Calculated results with some random noise added

{"compound": "InGaZnO4", "space_group": "P2/m, monoclinic", "system": "zinc divacancy (VZn–VZn), alloy in an ordered configuration", "method": "approximate HSE06", "remark": "v_Zn–v_Zn can rearrange into a lower defect", "complex binding energy for v_Zn (q = -2) + v_Zn (q = -1) → (v_Zn–v_Zn) (q = -3) (energy released on pairing) [eV]": 0.08}